Estimates from a network trained on simulations for real and hypothetical materials

compound & symmetry & functional & result \\
\hline
Zn$_9$Ir & C2/m & ML-r²SCAN & stiffness coefficient c$_{13}$ 79 GPa \\
TaIrPtAu & I-4m2 & ML-r²SCAN & interband ε$_2$ at 2 eV 21.9 \\
BaLiGe$_2$Pd & Immm & ML-r²SCAN & interband ε$_2$ at 0.75 eV 24.7 \\
MnNi3Ga4 & I4/mmm & ML-r²SCAN & energy advantage of parallel spin alignment over the best alternative arrangement -6 meV per magnetic atom \\